ML estimates for real and hypothetical materials (not simulated directly)

Calculations on Fe diffusing interstitially in Ni6Fe16N (Im-3m, no. 229) (path: the easiest) with ML-r²SCAN on a learned potential's paths yield a migration barrier of 0.48 eV.
Calculations on amorphous Ge97Sr3 oxynitride with 37% N with an ML model of a learned potential yield a density of 3.91 g/cm³.
With ML-r²SCAN with HSE06's shift, we obtain for amorphous Zn46Ge39Ga8W7 oxide (remark: a learned potential made the glass; this method failed a lab check) an estimated Tauc gap of 3.70 eV.
Calculations on the (100) facet of Sc12Fe6Sb (P4/mmm, no. 123) with ML-DFT (PBEsol) yield a work function of 3.09 eV.
With ML-r²SCAN+rVV10, we obtain for ordered In0.5Ga0.5Bi (C2/m, no. 12) a formation energy of 0.06 eV per atom.
With ML-RPBE, we obtain for the (101) surface of BiIn2O5 (C2/c) an adsorption energy of H by RPBE of -1.60 eV.
With an ML model of a dielectric-dependent hybrid + spin-orbit coupling, we obtain for β-Al0.5Ga1.5O3/β-Al1.25In0.5Ga0.25O3 on β-Al0.75Ga1.25O3(−201) (remark: this method failed a lab check) an electron barrier from the first layer into the second of 0.19 eV.
Calculations on a Pb(001)/Al-ended LiAlO2(101) stack with ML-r²SCAN+rVV10 (remark: this method failed a lab check) yield a work of separation of 0.59 J/m².
Calculations on Sr15PdSn8O32 (Pm, no. 6) with ML-QSGW yield an estimated band gap of 4.93 eV.
With ML-r²SCAN0, we obtain for Sr8Ca7CrO16 (P-1) a formation energy of -2.97 eV per atom.
With ML-DFT (r2SCAN), we obtain for Ni and Pd on each other's sites in Pd3Ni (Pm-3n) (charge: 0) an energy to exchange two nearby atoms of 0.16 eV.
Calculations on (Ho,Na)Ox-inserted amorphous SiO2/HfO2 (inserted cations: 50% Ho, 50% Na) with ML-DFT (r2SCAN) (remark: a learned potential made the glass; this method failed a lab check; the HfO2 is largely crystalline) yield a threshold shift of -1.061 V.